Calculated results with some random noise added

| crystal | case | functional | result |
|---|---|---|---|
| zinc-blende gallium arsenide | Ga-site Cu next to As-site N (CuGa–NAs) | approximate hybrid DFT (HSE06) | (0/1-) defect level above the top of the valence band -0.23 eV |
| 2H-molybdenum disulphide | S-site Se next to a Mo vacancy defect (SeS–VMo) | approximate hybrid DFT (HSE06) | binding energy (positive means attraction) for p-type limit, E_F = E_v 0.31 eV |
| alpha-aluminum oxide | O-site F next to Al-site Ga (FO–GaAl) | approximate hybrid DFT (HSE06) | binding energy (positive means attraction) for neutral defects 1.61 eV |
| bixbyite scandia | Ptᵢ migration, neutral | approximate DFT (r2SCAN) | E_mig for 3D diffusion 1.01 eV |